ML estimates for known or invented materials (not first-principles results).

1. CaBiTaO<sub>5</sub> (P2<sub>1</sub>, #4), oxygen vacancy (VO), at the allowed chemical potentials that minimize its formation energy: ML-r2SCAN with HSE06 band edges (remark: further charges may be stable) ΔH<sub>f</sub> (E<sub>F</sub> = E<sub>VBM</sub> + E<sub>g</sub>/2) 0.9 eV
2. Mg<sub>4</sub>Al<sub>6</sub>O<sub>13</sub> (I-43m, #217), interstitial magnesium (Mg<sub>i</sub>), at the allowed chemical potentials that minimize its formation energy: ML-r2SCAN with HSE06 band edges (remark: further charges may be stable) ΔH<sub>f</sub> (E<sub>F</sub> = E<sub>VBM</sub> + E<sub>g</sub>/2) -1.3 eV
3. AuHg2GaS4 (I-42m), Na on Hg's site, in the growth that favours it most: ML-r2SCAN with HSE06 band edges (remark: further charges may be stable) ΔH<sub>f</sub> (E<sub>F</sub> = E<sub>VBM</sub> + E<sub>g</sub>/2) 0.6 eV
4. K<sub>2</sub>SnSe<sub>2</sub> (P2<sub>1</sub>/c, #14), fluorine substituting for selenium (FSe): an ML model of the study of a defect (r2SCAN+rVV10, against HSE06's band edges) (remark: further charges may be stable) ΔH<sub>f</sub> of the defect at E<sub>F</sub> = E<sub>VBM</sub> + E<sub>g</sub>/2 in its most favorable growth limit 1.2 eV
5. Sc2Te3 (Fddd), F on Te's site, in the growth that favours it most: ML-r2SCAN+rVV10 with HSE06 band edges (remark: further charges may be stable) ΔH<sub>f</sub> (E<sub>F</sub> = E<sub>VBM</sub> + E<sub>g</sub>/2) 1.2 eV
6. ordered In<sub>0.5</sub>Al<sub>0.5</sub>Sb (P-4m2, #115), antimony vacancy (VSb), at the allowed chemical potentials that minimize its formation energy: ML-r2SCAN+rVV10 with HSE06 band edges (remark: further charges may be stable) ΔH<sub>f</sub> (E<sub>F</sub> = E<sub>VBM</sub> + E<sub>g</sub>/2) 2.5 eV
7. Hg<sub>3</sub>BeSe<sub>4</sub> (I-42m, #121), interstitial hydrogen atom (H<sub>i</sub>): an ML model of the study of a defect (r2SCAN+rVV10, against HSE06's band edges) (remark: further charges may be stable) ΔH<sub>f</sub> of the defect at E<sub>F</sub> = E<sub>VBM</sub> + E<sub>g</sub>/2 in its most favorable growth limit 0.9 eV
8. Er<sub>2</sub>ZnS<sub>4</sub> (Pnma, #62), fluorine substituting for sulfur (FS): an ML model of the study of a defect (r2SCAN, against HSE06's band edges) (remark: further charges may be stable) ΔH<sub>f</sub> of the defect at E<sub>F</sub> = E<sub>VBM</sub> + E<sub>g</sub>/2 in its most favorable growth limit 0.6 eV
9. InSbSe (Pm, #6), oxygen substituting for selenium (OSe), at the allowed chemical potentials that minimize its formation energy: ML-r2SCAN+rVV10 with HSE06 band edges (remark: further charges may be stable) ΔH<sub>f</sub> (E<sub>F</sub> = E<sub>VBM</sub> + E<sub>g</sub>/2) 0.9 eV
10. GeTe2 (P3221), Zn on Ge's site: an ML model of the study of a defect (r2SCAN, against HSE06's band edges) (remark: further charges may be stable) ΔH<sub>f</sub> of the defect at E<sub>F</sub> = E<sub>VBM</sub> + E<sub>g</sub>/2 in its most favorable growth limit 0.8 eV
11. Al4C2TeS (C2/m), Te vacancy, in the growth that favours it most: ML-r2SCAN with HSE06 band edges (remark: further charges may be stable) ΔH<sub>f</sub> (E<sub>F</sub> = E<sub>VBM</sub> + E<sub>g</sub>/2) 1.6 eV
12. Mg3ZnO4 (Cm), Mg on Zn's site, in the growth that favours it most: ML-r2SCAN with HSE06 band edges (remark: further charges may be stable) ΔH<sub>f</sub> (E<sub>F</sub> = E<sub>VBM</sub> + E<sub>g</sub>/2) 0.0 eV